tetragonal Ba3Sr21Si8O40 [P4/ncc, #130], (1 0 0) surface
functional: ML-r²SCAN
ionization energy: 3.60 eV

tetragonal GeB4Se4 [I-4, #82], (1 1 0) surface
functional: ML-r²SCAN
ionization energy: 5.27 eV

hexagonal SrZr(BO3)2 [P6_3/m, #176], (10-10) surface
functional: ML-r²SCAN
ionization energy: 7.04 eV

MnSi2C2N6 [P1], (010) surface
functional: ML-r²SCAN
ionization energy: 5.13 eV

Mg2YO2N [P3m1], (11-20) surface
functional: ML-r²SCAN
ionization energy: 3.65 eV

K2Ti7Cd3Ga6O27 [P4/nmm], (001) surface
functional: ML-r²SCAN
ionization energy: 4.76 eV

tetragonal AgAl2AsS2 [I-4m2, #119], (0 0 1) surface
functional: ML-r²SCAN+rVV10
ionization energy: 5.16 eV

orthorhombic La3AlTe6 [Cmc2_1, #36], (1 1 0) surface
functional: ML-r²SCAN
ionization energy: 4.80 eV

orthorhombic Zn2AlAsSe2 [C222, #21], (0 0 1) surface
functional: ML-r²SCAN
ionization energy: 5.60 eV

Lu3WO6 [R-3], (0001) surface
functional: ML-r²SCAN
ionization energy: 3.50 eV

Zn3P2 [Ia-3], (111) surface
functional: ML-r²SCAN
ionization energy: 4.60 eV

triclinic KNbI2Br3O [P1, #1], (0 1 0) surface
functional: ML-r²SCAN+rVV10
ionization energy: 6.22 eV

cubic Fr2KSb [F-43m, #216], (1 1 0) surface
functional: ML-r²SCAN+rVV10
ionization energy: 2.14 eV

monoclinic RhAsO4 [C2/m, #12], (2 0 -1) surface
functional: ML-r²SCAN
ionization energy: 6.63 eV

trigonal BTiTaO6 [P-31m, #162], (0001) surface
functional: ML-r²SCAN
ionization energy: 8.52 eV

orthorhombic Mg2(SO4)S [P2_12_12_1, #19], (1 0 0) surface
functional: ML-r²SCAN+rVV10
ionization energy: 5.89 eV

trigonal BaO2 [P3_121, #152], (10-12) surface
functional: ML-r²SCAN
ionization energy: 3.51 eV

orthorhombic NbN3O10 [Pbam, #55], (0 1 0) surface
functional: ML-r²SCAN+rVV10
ionization energy: 8.63 eV

monoclinic Rb3Na4Ta3Tl2I24 [P2/m, #10], (1 0 -3) surface
functional: ML-r²SCAN+rVV10
ionization energy: 6.01 eV

monoclinic CaZrNb2O8 [C2/c, #15], (1 0 0) surface
functional: ML-r²SCAN
ionization energy: 5.53 eV

hexagonal Ra4CuAsS3 [P6_3/mmc, #194], (21-30) surface
functional: ML-r²SCAN+rVV10
ionization energy: 2.50 eV

triclinic Zn3Co3(PO4)4 [P-1, #2], (1 -1 0) surface
functional: ML-r²SCAN
ionization energy: 6.07 eV

monoclinic Ra3Ge4P6 [P2_1/m, #11], (0 0 1) surface
functional: ML-r²SCAN
ionization energy: 3.73 eV

BaNd2O4 [C2/m], (001) surface
functional: ML-r²SCAN+U
remark: 4f levels left out
ionization energy: 4.97 eV